1. tetragonal IrPtSbTi in I-4m2: ML-DFT-r2SCAN σ_abs/V for a small spherical nanoparticle in water at λ = 400–700 nm 8.11 μm²/μm³
2. tetragonal Cu2Ge2Th in I4/mmm: ML-DFT-r2SCAN σ_abs/V for a small spherical nanoparticle in water at λ = 400–700 nm 13.0 μm²/μm³
3. tetragonal NbRh5Zn4 in P4/mmm: ML-DFT-r2SCAN σ_abs/V for a small spherical nanoparticle in water at λ = 400–700 nm 14.6 μm²/μm³
4. RhIr5 in Cmmm: ML-DFT-r2SCAN σ_abs/V for a small spherical nanoparticle in water at λ = 400–700 nm 6.74 μm²/μm³
5. tetragonal CrIn6Mg2V7 in I4/mmm: ML-DFT-r2SCAN σ_abs/V for a small spherical nanoparticle in water at λ = 400–700 nm 9.9 μm²/μm³
6. tetragonal InLaPt2Sc in I-4m2: ML-DFT-r2SCAN σ_abs/V for a small spherical nanoparticle in water at λ = 400–700 nm 17.7 μm²/μm³
7. monoclinic BaNb6Y in C2/m: ML-DFT-r2SCAN σ_abs/V for a small spherical nanoparticle in water at λ = 400–700 nm 14.6 μm²/μm³
8. orthorhombic Al3CuGe2La2Mn2 in Pmm2: ML-DFT-r2SCAN σ_abs/V for a small spherical nanoparticle in water at λ = 400–700 nm 13.7 μm²/μm³
9. orthorhombic Zn2Zr in Imma: ML-DFT-r2SCAN σ_abs/V for a small spherical nanoparticle in water at λ = 400–700 nm 18.1 μm²/μm³
10. rhombohedral Mg2Pt4Sc3 in R3c: ML-DFT-r2SCAN σ_abs/V for a small spherical nanoparticle in water at λ = 400–700 nm 22.5 μm²/μm³
11. tetragonal Co2Ni7Si3 in P4/mmm: ML-DFT-r2SCAN σ_abs/V for a small spherical nanoparticle in water at λ = 400–700 nm 17.6 μm²/μm³
12. Zr2Rh2Al in Immm: ML-DFT-r2SCAN σ_abs/V for a small spherical nanoparticle in water at λ = 400–700 nm 14.7 μm²/μm³
13. monoclinic Ag3Al2Cd3V2 in P2/m: ML-DFT-r2SCAN σ_abs/V for a small spherical nanoparticle in water at λ = 400–700 nm 12.3 μm²/μm³
14. tetragonal AuMnPt4Y4 in P4/mbm: ML-DFT-r2SCAN σ_abs/V for a small spherical nanoparticle in water at λ = 400–700 nm 18.8 μm²/μm³
15. Ca3S4W4 in Immm: ML-DFT-r2SCAN σ_abs/V for a small spherical nanoparticle in water at λ = 400–700 nm 11.2 μm²/μm³
16. trigonal BBaIr in P-3: ML-DFT-r2SCAN σ_abs/V for a small spherical nanoparticle in water at λ = 400–700 nm 16.2 μm²/μm³
17. orthorhombic Mo7Ta in Immm: ML-DFT-r2SCAN σ_abs/V for a small spherical nanoparticle in water at λ = 400–700 nm 9.6 μm²/μm³
18. Mn2PtZn in F-43m: ML-DFT-r2SCAN σ_abs/V for a small spherical nanoparticle in water at λ = 400–700 nm 15.5 μm²/μm³
19. orthorhombic CoIr2Mg2Ti3Zn in Amm2: ML-DFT-r2SCAN σ_abs/V for a small spherical nanoparticle in water at λ = 400–700 nm 11.9 μm²/μm³
20. HfSc3Ti12C2O6 in Amm2: ML-DFT-r2SCAN σ_abs/V for a small spherical nanoparticle in water at λ = 400–700 nm 16.8 μm²/μm³
21. monoclinic Ni2PbSm2Sn in C2/m: ML-DFT-r2SCAN σ_abs/V for a small spherical nanoparticle in water at λ = 400–700 nm 16.0 μm²/μm³
22. CaPdPt in P2/c: ML-DFT-r2SCAN σ_abs/V for a small spherical nanoparticle in water at λ = 400–700 nm 19.4 μm²/μm³
23. tetragonal Nb4Zn2Zr3 in I4/mmm: ML-DFT-r2SCAN σ_abs/V for a small spherical nanoparticle in water at λ = 400–700 nm 13.0 μm²/μm³
24. CaNi6Al6 in Immm: ML-DFT-r2SCAN σ_abs/V for a small spherical nanoparticle in water at λ = 400–700 nm 20.3 μm²/μm³